# Approximate values from a learned model for real and hypothetical materials

We ran ML-DFT-r2SCAN on a pair of Co_Sb and Sb_Co antisite defects in cobalt monoantimonide (CoSb) [Pnma, #62] (charge: 0) and found that its energy to exchange two nearby atoms is 4.38 eV.

When MgBeSi₂P₄ [Pmn2₁, #31] is calculated with ML-HSE06 with spin-orbit coupling where it matters, the electron effective mass is 0.40 m_e.

We ran ML-r2SCAN+U on a neutral O vacancy in Ca4Fe9O17 [P1] (O-rich) and found that its formation energy is 3.06 eV.

We ran ML-r2SCAN+rVV10 on 2L-Ag₂IF(H₂O) (remark: this method failed a lab check) and found that its work of separation is 0.568 J/m².